Estimates, from a fitted model

# ML-estimated work function [eV]; ML-estimated Debye temperature θ_D [K]
La0.1Sr0.9B6 is 2.94 804
KC6NiAu3N6 is 4.89 178
Fe3IrAs8 is 4.97 458
P0.08Sb0.92 is 4.59 207
Sc4C3 is 2.91 583
La0.22Eu0.78Pb3S4 is 4.17 204
AlSe is 5.36 243
Ca2InAgTe4 is 4.69 174
Cd3Er2(AsS4)4 (Pbcn) is 5.36 225
Ta0.02Nb0.98C0.996 (No. 225) is 4.02 778
Sc4Si3 is 3.66 503
BaCdSn is 2.96 197
IrSb3Pd0.0001Pt0.0039 is 4.69 271
K4Rh23 is 3.39 364
SbS is 5.03 202
SnH6Br3NO is 4.78 177
Sr3Y6W2Se16 is 4.09 235
CrO12 (No. 225) is 6.37 251
MgZrS3 (No. 12) is 5.05 334
SiIr2S5 is 5.46 347
In1.8Lu0.2Se3 is 5.14 186
Cu1.61Ag0.39ZnSnS4 is 5.57 292
Cr2BPN2 is 4.70 685
Ta1.078Pt0.05Ni2 is 4.88 342
Ca6GdAgGe4 is 2.95 299
Si0.515Ge1.545Te3 is 4.94 152
Sr0.25La0.75B6 is 2.52 771
Rb6Te3I19Cl3 is 5.04 108
As0.95N0.05 is 4.77 249
VSnO3 is 4.42 337
SrZnS2 is 4.57 315
AuCuSn4Ta2 is 4.59 226